Predictions of a model fitted to DFT for possibly hypothetical materials (not calculations)

ML-r²SCAN+rVV10 with HSE06 band edges gives HfS2 monolayer contacted by Zn(0001) (remark: this method failed a lab check) an n-type barrier height of 0.27 eV. ML-r²SCAN+rVV10 with HSE06 band edges predicts that antimonene monolayer contacted by Sn(100) (remark: this method failed a lab check) has an n-type barrier height of 0.74 eV.